None of the values below was calculated or measured; each is a machine-learned estimate of what the named method would yield. Some random noise has been added.

The ML-predicted r2SCAN data give the segregation energy (final minus initial energy as the dopant leaves the semiconductor interior for the best interface site) for an interstitial vanadium atom at the buried interface of Ni (fcc)-covered Si(001) (remark: an idealized interface) as about -2.4 eV.
The value we adopt for the ML-predicted r2SCAN segregation energy of an interface between Ti3Pt5 and Si(111) containing a single N atom replacing Si (remark: an idealized interface) is -1.4 eV.
The ML-predicted r2SCAN functional places the best-site segregation energy for an interface between Y5Ge3 and Si(001) containing one P atom in place of a host Si atom (remark: an idealized interface) at -1.0 eV.
Here the segregation energy for Cu at an interstitial site at the buried interface of Zr3Si2-covered Ge(110) (remark: an idealized interface) is given by ML-predicted r2SCAN as -1.3 eV.
ML-predicted r2SCAN puts the segregation energy for an extra Mn atom between lattice sites at the interface that SiGe(110) forms with V3Ge (relaxed from COD 1538974) (remark: an idealized interface) at -2.2 eV.
For an extra Na atom between lattice sites in the interfacial region of ScPd3 (relaxed from COD 1523568)/Si(001) (remark: an idealized interface), ML-predicted r2SCAN gives the segregation energy per dopant atom as -0.9 eV.
Evaluating the segregation energy (best interface site versus semiconductor bulk, negative values favour pile-up) for an interstitial Zr atom located at the Si(110)/NbB2 boundary (remark: an idealized interface) with ML-predicted r2SCAN gives about -2.3 eV.
Within the ML-predicted r2SCAN approximation, the energy of segregation (dopant at the optimal interface site minus dopant in the semiconductor) for interstitial Ru sitting between the amorphous Hf2La2O7 film and the Si(001) surface (remark: an idealized interface; a learned potential made the glass) takes the value 0.2 eV.
In this work, the bulk-to-interface transfer energy (dopant energy at the best interface site minus that in the semiconductor) for interstitial Li at the junction of In and Ge(110) (remark: an idealized interface) at the ML-predicted r2SCAN level is -0.2 eV.
[ML-predicted r2SCAN] The bulk-to-interface transfer energy (dopant energy at the best interface site minus that in the semiconductor) for a substitutional As atom at the interface that Si(001) forms with Cr3Si (remark: an idealized interface) is -0.4 eV.
Next is N substituting for Si at the interface of Mo3Ge (A15) on Si(001) (remark: an idealized interface), where ML-predicted r2SCAN puts the segregation energy at -2.45 eV.
With exchange and correlation described by ML-predicted r2SCAN, the segregation energy (final minus initial energy as the dopant leaves the semiconductor interior for the best interface site) for an interface between Ag and Si(110) containing a substitutional S atom (remark: an idealized interface) is -2.5 eV.
Q: What is the ML-predicted r2SCAN minimum segregation energy (interface minus semiconductor interior, at the most favourable site) for the NbSi2/SiGe(110) heterointerface hosting N at a site normally held by Si (remark: an idealized interface)? A: -2.7 eV.
Going by ML-predicted r2SCAN, the interfacial dopant segregation energy for an interface between YSb and Si(001) containing Sb at a site normally held by Si (remark: an idealized interface) should be about -1.63 eV.
Checked the ML-predicted r2SCAN dopant segregation energy for the C interstitial at the plane of contact between TaSn2 and Si(001) (remark: an idealized interface) and got -3.04 eV.
ML-predicted r2SCAN | a single Ag interstitial where Ta2Si meets SiGe(001) (remark: an idealized interface) | dopant segregation energy (positive if the dopant prefers the semiconductor interior to every interface site) | -1.96 eV
